Q: What does ML-r2SCAN give for SrScAl2Te6W [P4/mmm]?
A: The interband ε2 (1 eV) is 2.54.

Task: estimate the ML-r2SCAN result for Mg3Zr3Ta2InFe2 [P1, no. 1].
Answer: interband ε2 (1 eV) 38.4